compound; symmetry; case; theory; remark; result
C₂₄H₃₀Br₂N₆Hg; P1̄; -; ML-r²SCAN+rVV10; -; mh* 8.0 m_e
Hf8Tl2Al2N5; P-3m1; neutral N vacancy, N-rich; ML-DFT (r2SCAN); -; defect formation energy 3.67 eV
P4/mbm V3B2(201) on Fm-3m MgS(100); -; -; ML-r²SCAN+rVV10; this method failed a lab check; interface separation energy 1.33 J m⁻²
PbScAlS4; C2/m; -; ML-r²SCAN+rVV10; -; CBM effective mass 0.92 m_e
CaZnPd₄In₂; R3̄m; -; ML-DFT (r2SCAN); -; compression modulus 93 GPa
a-HfO₂ covered by crystalline InNbN₂; -; -; ML-DFT (r2SCAN); a learned potential made the glass; unrelaxed W_sep 1.45 J m⁻²
YF₂; C2/c; -; ML-DFT (r2SCAN); -; CBM effective mass 1.23 m_e
AlBO₃; Pna2₁; -; ML-DFT (r2SCAN); -; r2SCAN electronic dielectric constant 2.91
(301) KAg₂VO₄ surface; I4̄2m; -; ML-DFT (r2SCAN); -; surface formation energy 0.45 J m⁻²
BaSnGe3O9; P-6c2; -; ML-DFT (r2SCAN); without LO-TO splitting; ω_max(Γ) 917 cm⁻¹
La₂RuC₄; Ibam; -; ML-DFT (r2SCAN); -; estimated band gap 0.00 eV
SrSn₀.₂₅Zr₀.₇₅O₃–K₀.₅Na₀.₅Ta₀.₅Nb₀.₅O₃ heterointerface on Ba₀.₅Pb₀.₅TiO₃(001); -; -; an ML model of a dielectric-dependent hybrid with spin–orbit coupling; this method failed a lab check; VBO (first layer − the second layer) -0.44 eV
SrTiO₃; P4mm; neutral titanium-site vacancy, under titanium-rich conditions; ML-DFT (r2SCAN); -; defect formation energy 14.38 eV
cubic KCl(100)/orthorhombic Sb₂Se₃(100) interface; -; -; ML-r²SCAN+rVV10; this method failed a lab check; interface separation energy 0.16 J m⁻²
Sr; Fm3̄m; dilute-limit Zn incorporation; ML-DFT (r2SCAN); -; solution energy referenced to the solute's elemental chemical potential 0.42 eV
Ti3VZn; P21/m; -; ML-DFT (r2SCAN); -; plasma energy 1.75 eV
Rh(100)/1L-ZrS₃ contact; -; -; ML-r²SCAN+rVV10; -; unrelaxed work of adhesion 3.62 J m⁻²
Ru; P6₃/mmc; dilute-limit Ca incorporation; ML-DFT (r2SCAN); -; solution energy referenced to the solute's elemental chemical potential 2.90 eV
P4/mmm FePt(001) on F-43m InSb(110); -; -; ML-r²SCAN+rVV10; this method failed a lab check; interface separation energy 2.26 J m⁻²
CoScCrO4; P4122; -; ML-r²SCANh; -; total (electronic + ionic) dielectric constant 12.1
(100) Rb₂Se₃ surface; Cmc2₁; -; ML-DFT (r2SCAN); -; surface formation energy 0.22 J m⁻²
amorphous Ti86B14 oxide; -; -; ML-r²SCAN with HSE06's shift; "a learned potential made the glass; this method failed a lab check"; estimated Tauc band gap 4.02 eV
La₃MgPd₁₂; P4/mmm; -; ML-DFT (r2SCAN); -; plasma energy 3.62 eV
CaTe2As2; P31; N on As's site; an ML model of the study of a defect (r²SCAN, against HSE06's band edges); further charges may be stable; defect formation energy at mid-gap under the most favorable growth conditions 2.52 eV